All values below are estimates from a machine-learned model of what the named method would give, not calculations or measurements. Some random noise has been added.

With ML-estimated HSE, the pairing energy for neutral defects (> 0 is attractive) for the Sb_F–Agᵢ complex in CaF₂ (calcium fluoride) (Fm-3m) is 4.5 eV.
If ML-estimated HSE is used for the Liᵢ–Tiᵢ complex in zircon-type ZrSiO₄, the resulting binding energy (neutral pair from neutral constituents, positive means attraction) is 0.2 eV.
ML-estimated HSE predicts the complex binding energy for neutral pair from neutral constituents (energy cost of separating the pair) for a pair made of the Ti interstitial and the Nb interstitial in β-silicon nitride to be 1.7 eV.
Method: ML-estimated HSE; property: pairing energy for neutral defects (positive if bound); structure: a complex of a vanadium atom occupying a titanium lattice site and the lithium interstitial in rutile titanium dioxide (#136); value: about 0.97 eV.
Modelling 1L-MoSe<sub>2</sub> containing lithium at a site normally held by Mo and phosphorus on the Mo sublattice as nearest neighbours with ML-estimated HSE, one finds that the neutral-pair binding energy is about 1.7 eV.
The short answer is that the ML-estimated HSE E_b for neutral pair from neutral constituents (energy released on pairing) for chlorine on the oxygen site next to nitrogen on the oxygen site in bixbyite indium oxide (Ia-3) is 2.1 eV.
The Eb (energy cost of separating the pair) for neutral defects that ML-estimated HSE assigns to the (Y_Zr + Ga_Hf) complex in HfZrO4 (Pc, alloy with ordered site occupancy) is about -0.1 eV.
We report the ML-estimated HSE pairing energy for neutral pair from neutral constituents (> 0 is attractive) for a pair made of Al replacing Zn and Nb in an interstitial position in InGaZnO4 (P2/m, long-range-ordered alloy) as about -0.25 eV.
Based on ML-estimated HSE, the binding energy Eb for neutral defects (positive = bound) for a defect pair of an antimony dopant on an oxygen site and lithium in an interstitial position in corundum (Al2O3) is estimated at 3.2 eV.
If you need the binding energy (positive if they attract) (between neutral defects) for a Fe–Pt defect pair (FeSi–PtZr) in zircon-type ZrSiO4, ML-estimated HSE gives 1.1 eV.
The entry for Au replacing Si adjacent to Re replacing Si in 4H-SiC (P6₃mc) records the ML-estimated HSE binding energy for neutral defects (positive means attraction) as 1.4 eV.
Estimated pair binding energy for neutral pair from neutral constituents (positive = bound) for the Ti_Si-O_i associate in zinc-blende SiC (ML-estimated HSE): about 1.1 eV.
The ML-estimated HSE prediction for the E_bind (isolated defects minus complex) for neutral defects of the V(O)–Au(Sn) complex in α-SnO (P4/nmm, No. 129) is 1.5 eV.
For the binding energy (positive if they attract) (between neutral defects) of a complex of a vanadium interstitial and a Cd dopant on an Al site in θ-alumina, ML-estimated HSE yields about 6.2 eV.
The predicted binding energy (positive if they attract) (between neutral defects) for N_O–W_i in C-type scandium(III) oxide, using ML-estimated HSE, is about 4.3 eV.
System: a single indium atom replacing Mo and carbon on the Mo sublattice side by side in 1L-MoS<sub>2</sub>; functional: ML-estimated HSE; neutral-pair binding energy (positive when the pair is more stable than its separate neutral parts): 1.6 eV.
For a system consisting of the Bi_B–V_B center in zinc blende BN, the ML-estimated HSE complex binding energy (positive = bound) for neutral defects is about 5.97 eV.
